Predictions of a model fitted to DFT.

ML-DFT-r2SCAN run on rhenium in copper at 450 K finished: segregation free energy at grain boundaries (ΔF_seg) = -0.27 eV
ML-DFT-r2SCAN run on CaNb2Te4 in Cc, at 300 K finished: κ_lat without phonon-isotope scattering = 2.62 W/m·K
ML-DFT-HSE06 run on rubidium barium manganese fluoride RbBa2Mn4F16 in P1, triclinic finished: ε∞ = 2.45
ML-DFT-r2SCAN run on a-Al2O3 with a Ba3Ca overlayer (remark: a learned potential made the glass) finished: rigid work of separation = 2.54 J m⁻²